Machine-learning estimates, not calculations

Q: What does ML-HSE06 give for a single Ta atom replacing Ga next to the Te-on-As substitution in CuAu-I ordered InGaAs2 (P-4m2) (an ordered alloy) (remark: shallow levels aren't counted)?
A: The ε(+2/+1) referenced to the valence band edge is 0.15 eV.

Task: estimate the ML-HSE06 result for Ti on Mg's site next to Ti on Mg's site in periclase (MgO) (remark: shallow levels aren't counted).
Answer: ε(+4/+3) − E_V 2.11 eV

Q: What does ML-estimated HSE06 give for a Mo atom occupying a La site paired with a Co atom at an interstitial site in hexagonal La2O3 (remark: shallow levels aren't counted)?
A: The thermodynamic charge transition level (0/-1) from the valence band is 4.25 eV.

Q: What does surrogate HSE06 give for Li on Zr's site next to Li on Zr's site in monoclinic ZrO2 (P21/c) (remark: shallow levels aren't counted)?
A: The ε(-1/-2) referenced to the valence band edge is 1.3 eV.

Task: estimate the ML-estimated HSE06 result for As on Si's site next to interstitial Fe in Si-I (remark: shallow levels aren't counted).
Answer: +2/+1 thermodynamic level (from VBM) 0.29 eV

Q: What does ML-estimated HSE06 give for interstitial K next to interstitial vanadium (V, which isn't a vacancy) in α-quartz SiO2 (P3221) (remark: shallow levels aren't counted)?
A: The (+1/0) level relative to the valence band maximum is 5.22 eV.

Q: What does estimated HSE06 give for a nearest-neighbor pair of a Nb_Ga substitution and Li on the Ga site in zinc-blende GaAs (remark: shallow levels aren't counted)?
A: The ε(-1/-2) referenced to the valence band edge is 1.3 eV.

Q: What does ML-estimated HSE06 give for the B-on-C substitution next to the Bi_C substitutional defect in diamond (C) (remark: shallow levels aren't counted)?
A: The transition level above valence band (0/-1) is 4.75 eV.

Q: What does ML-HSE06 give for Sb substituting for Si next to interstitial N in SiGe, ordered as zinc blende (the real alloy is random) (remark: shallow levels aren't counted)?
A: The +1/0 thermodynamic level (from VBM) is 0.15 eV.

Task: estimate the estimated HSE06 hybrid DFT result for vanadium replacing Si adjacent to Sb replacing C in 4H-SiC (remark: shallow levels aren't counted).
Answer: (2+/+) level relative to the valence band maximum 0.78 eV

Q: What does ML-predicted HSE06 give for the Ba_Zr-Fe_Zr complex in HfZrO4 (Pc) (an ordered alloy) (remark: shallow levels aren't counted)?
A: The position of the -1/-2 level above the VBM is 1.89 eV.

Q: What does ML-HSE06 give for C at a N site paired with a Li atom at an interstitial site in 2H-AlN (remark: shallow levels aren't counted)?
A: The E(+1/0) − E_VBM is 1.08 eV.

Task: estimate the ML-estimated HSE06 result for substitutional tungsten on the gallium sublattice paired with an extra, interstitial gallium atom in wurtzite GaN (P63mc) (remark: shallow levels aren't counted).
Answer: thermodynamic charge transition level (+5/+4) from the valence band 0.44 eV

Task: estimate the ML-predicted HSE06 result for a V_O vacancy beside a Ga atom occupying an O site in β-Ga2O3 (C2/m) (remark: shallow levels aren't counted).
Answer: transition level above valence band (+1/0) 3.21 eV

Q: What does ML-estimated HSE06 give for the nearest-neighbour pair of a vacancy on the O sublattice and Mn at an interstitial site in C-type Y2O3 (remark: shallow levels aren't counted)?
A: The transition level for 0/-1 relative to the VBM is 4.97 eV.

Q: What does ML-estimated HSE06 give for Al on Hf's site next to La on Si's site in hafnon, HfSiO4 (remark: shallow levels aren't counted)?
A: The -1/-2 level relative to the VBM is 2.3 eV.

Q: What does ML-HSE06 give for the N_i defect and the As vacancy on neighbouring sites in cubic BAs (remark: shallow levels aren't counted)?
A: The ε(+1/0) referenced to the valence band edge is 0.16 eV.

Q: What does ML-estimated HSE06 give for O on the N site beside a Ba atom occupying a B site in h-BN (P63/mmc) (remark: shallow levels aren't counted)?
A: The transition level above valence band (0/-1) is 5.27 eV.

Task: estimate the ML-predicted HSE06 result for a nearest-neighbor pair of interstitial Na and Re replacing a Zn atom in wurtzite ZnO (remark: shallow levels aren't counted).
Answer: transition level for +1/0 relative to the VBM 2.51 eV

Task: estimate the ML-predicted HSE06 result for the 1NN complex of O substituting for N with a single Y atom replacing Si in β-Si3N4 (remark: shallow levels aren't counted).
Answer: E(-2/-4) − E_VBM 5.67 eV

Task: estimate the ML-predicted HSE06 result for C on the N site paired with Sn substituting for Si in Si2N2O (Cmc21) (remark: shallow levels aren't counted).
Answer: ε(-1/-3) − E_V 5.71 eV

Task: estimate the ML-predicted HSE06 result for substitutional Sc on the Ge site immediately neighbouring one B atom in place of a host Ge atom in quartz-type GeO2 (remark: shallow levels aren't counted).
Answer: +2/+1 thermodynamic level (from VBM) 0.01 eV

Q: What does ML-estimated HSE06 give for the 1NN complex of the O interstitial with Mg on the In sublattice in c-In2O3 (remark: shallow levels aren't counted)?
A: The transition level above valence band (+1/0) is 1.21 eV.

Q: What does surrogate HSE06 give for selenium in place of one sulfur atom paired with a Zn_W substitution in bulk 2H-WS2 (remark: shallow levels aren't counted)?
A: The (-1/-2) level measured from the valence band maximum is 0.72 eV.